formula  symmetry  case  theory  result
SrSc2O4  C2/c  (11-1) surface, from the bulk band edges  ML-HSE06  valence band maximum below the vacuum level 5.88 eV
LuNiSb(110) grown on SnSb2Te4(0001), coincidence cell 2  -  -  ML-r²SCAN+rVV10 with HSE06 band edges  valence band offset E_v(LuNiSb) − E_v(SnSb2Te4) 0.32 eV